| crystal | symmetry | system | functional | remark | result |
|---|---|---|---|---|---|
| a-B0.37N0.63:H (8 at.% H, 2.595 g/cm3) | - | - | ML-r2SCAN+rVV10 | a learned potential made the glass | Young's modulus 271 GPa |
| Si0.15625Ge0.75Sn0.09375/Si heterostructure (substrate: Si0.75Ge0.25(001)) | - | - | ML-HSE06 + SOC | this method failed a lab check | conduction band offset of Si with respect to Si0.15625Ge0.75Sn0.09375 -0.4 eV |
| Ag2WSe4 | P-42m | - | ML-r2SCAN+rVV10 | without LO-TO splitting | highest-frequency Γ mode without LO–TO splitting 285 1/cm |
| Co3CrO6 | Pc | at T = 300 K | ML-r2SCAN+U | - | κ_L (isotopically pure) 38 W m⁻¹ K⁻¹ |
| amorphous As29Ge6Te38Se27 | - | - | ML-r2SCAN+rVV10 | a learned potential made the glass | mass per unit volume 5.0 g/cm^3 |
| Hf3C | P6322 | - | ML-r²SCAN | - | estimated VBM–CBM gap 0.0 eV |
| Cr18V8B3 | C2/m | - | ML-PBEsol | - | elastic shear modulus 120 GPa |
| Sr5Ti2N2 | C2/m | (401) slab | ML-r²SCAN | - | WF 2.8 eV |
| Y5ScS6 | C2/m | (101) slab | ML-r2SCAN+rVV10 | - | WF 2.4 eV |
| Sc2ZrTaN5 | C2/m | N vacancy | ML-HSE06 | further charges may be stable | E(+/0) - E_VBM 1.4 eV |
| Ni(111) on LaAlO3(10−14) (rhombohedral perovskite structure) | - | - | ML-r2SCAN+rVV10 with HSE06 band edges | - | electron Schottky barrier 1.7 eV |
| Cu2Mn3Ti(PO4)6 | P1 | - | ML-HSE06 | - | estimated VBM–CBM gap 1.9 eV |